This document contains no calculations or measurements, only machine-learned estimates of what each named method would give. Some random noise has been added.

At the ML-estimated hybrid DFT (HSE06) level, the binding energy for neutral pair from neutral constituents (> 0 is attractive) for a Re–Na defect pair (Re_Si–Naᵢ) in diamond cubic silicon is about 1.6 eV.
Within the ML-estimated hybrid DFT (HSE06) approximation, the neutral complex binding energy for the sodium adatom in the first coordination shell of the oxygen-on-Se substitution in ML MoSe2 takes the value 0.99 eV.
Checked the ML-estimated hybrid DFT (HSE06) binding energy of the complex (isolated defects minus complex) for neutral defects for the (Ti_{Ge} + Cd_{Ge}) complex in α-germanium and got 0.3 eV.
Our ML-estimated DFT (r2SCAN) estimate of the interfacial segregation energy for an extra manganese atom between lattice sites at the junction of TiRh3 and Si (100) (remark: an idealized interface) is -1.92 eV.
Based on ML-estimated hybrid DFT (HSE06), the binding energy (positive if they attract) (between neutral defects) for vanadium substituting for Ga next to Cd substituting for Ga in wurtzite GaN (P6<sub>3</sub>mc) is estimated at 3.4 eV.
System: an interface between Co and SiGe (110) containing the beryllium-on-Si substitution (remark: an idealized interface); functional: ML-estimated DFT (r2SCAN); segregation energy (minimum dopant energy over interface sites minus its energy within the semiconductor): -1.3 eV.
The entry for substitutional zinc on the Si site at the buried interface of ScIr-covered Si (111) (remark: an idealized interface) records the ML-estimated DFT (r2SCAN) interfacial dopant segregation energy as -2.0 eV.
The ML-estimated DFT (r2SCAN) prediction for the work of separation after relaxation of an interface holding a sheet density of 4.8e14 hydrogen atoms per cm² between Sb (0001) and B-terminated ScB2 (11-21) (aluminium diboride structure) (remark: not checked against measurements) is about 0.7 J/m2.
The ML-estimated r2SCAN+rVV10 functional places the relaxed work of separation (impurity left on the energetically preferred surface) for Ni (111)/ZrO2 (111) (baddeleyite structure) with oxygen at a coverage of 0.25 ML between film and substrate (remark: this method failed a lab check: a work of adhesion's change between two substrates) at about 1.1 J/m2.
